According to ML-r²SCAN with HSE06's shift, amorphous silver-tellurium-selenium (24 at.% Ag, 43 at.% Te and 33 at.% Se) (remark: a learned potential made the glass; this method failed a lab check) has an estimated optical band gap (Tauc) of 0.41 eV.